Compound & Space group & Case & Method & Result \\
\hline
Ag$_4$Au$_2$Y & I4/mmm & - & ML-r²SCAN & unscreened plasma frequency 5.19 eV \\
gallium (Ga) & I4/mmm & dilute Zn impurity & ML-r²SCAN & dissolution energy from the elemental solute 0.24 eV \\